Task: estimate the ML-DFT-r2SCAN result for AlAu₃Mo₄Sr₂ in P4̄m2.
Answer: reflectance (λ = 550 nm) 54.6 %